We used a machine-learned model to estimate what the named method would give for every value below; these are not calculations or measurements. Some random noise has been added.

Question: For MnP-type NiGe(011) coated with Cr(110), with 1.1e15 H atoms per square centimetre at the boundary (remark: this method has passed no lab check, and failed one on pairs that react), what is the relaxed work of separation in ML-predicted r2SCAN+rVV10? Answer: 1.9 J/m².
In the ML-predicted HSE06 description of the Ti_Mo substitutional defect and a vacancy left by a missing S atom on neighbouring sites in MoS2 (P63/mmc), the defect binding energy (pair and separate parts all uncharged, positive means bound) is 1.6 eV.
System: the 1NN complex of an extra Zr atom between lattice sites with Sr substituting for B in BN (F-43m); functional: ML-predicted HSE06; neutral-pair binding energy (positive when the pair is more stable than its separate neutral parts): 4.64 eV.
What does ML-predicted HSE06 give for the capture energy (drop in energy on adding one neutral interstitial to the neutral cluster) of the complex formed when interstitial O joins a single Sb2V defect in silicon? 2.86 eV.
According to ML-predicted r2SCAN, the relaxed separation work for the W(110)-on-rock salt-type ZrC(001) interface carrying F at an areal density of 13.6 nm^-2 (remark: not checked against measurements) equals 0.8 J/m2.
The ML-predicted r2SCAN functional places the interface segregation energy (lowest-energy interface site minus semiconductor bulk site) for an interstitial Cl atom located at the Si(001)/Os boundary (remark: an idealized interface) at about -2.9 eV.
With ML-predicted HSE06, the overall binding energy for a single Al2BV defect in Ge (Fd-3m) (remark: all defects neutral) is 0.9 eV.
Method: ML-predicted r2SCAN; property: film-substrate work of separation (including relaxation, with the impurity remaining on the surface where it is more stable); structure: Ag(001)/Nb2O5(111) (B-type pentoxide structure) with an amount of F equivalent to 1/2 ML between film and substrate (remark: not checked against measurements); value: about 0.6 J/m2.
ML-predicted r2SCAN | Zn occupying one Ge site at the Ge(111) face beneath a layer of Ni3Si (remark: an idealized interface) | segregation energy (final minus initial energy as the dopant leaves the semiconductor interior for the best interface site) | -0.68 eV
Entry for interstitial C paired with In on the Si sublattice at nearest-neighbour distance in 3C-SiC: ML-predicted HSE06 neutral complex binding energy = 0.75 eV.
Turning to rhombohedral LaAlO3 containing Si occupying one Al site and one B atom in place of a host Al atom as nearest neighbours, the ML-predicted HSE06 neutral complex binding energy amounts to about 1.4 eV.
Note that the ML-predicted r2SCAN separation energy per unit area (after relaxation, impurity kept on the side that minimizes the energy) for γ-LiAlO2-type LiAlO2(100) covered first with an amount of Cl equivalent to 0.60 ML and then with Ru(0001) (remark: not checked against measurements) is 0.2 J/m2.
With ML-predicted r2SCAN, the solute segregation energy (energy with the dopant at its preferred interface site less that with it in the semiconductor) for one Al atom in an interstitial position at the interface of Ge(001) with an overlayer of amorphous Ti0.8Zr0.2O2 (remark: an idealized interface; a learned potential made the glass) is -5.3 eV.
In this work, the interfacial work of separation (both surfaces relaxed, impurity retained by the one that binds it more strongly) for Ir(111) deposited over 8.3e14 atoms/cm² of H on O-ended delafossite-type PtCoO2(0001) (remark: this method has passed no lab check, and failed one on pairs that react) at the ML-predicted r2SCAN+rVV10 level is about 0.9 J/m2.
When the dopant-decorated vacancy Al3AsV in germanium (remark: all defects neutral) is treated with ML-predicted HSE06, the total cluster binding energy is 3.13 eV.
